Formula; Symmetry; System; Functional; Surface energy [J m-2]
orthorhombic Ba₂GeSe₂S₂; Ama2, #40; (110) surface; ML-r2SCAN+rVV10; 0.50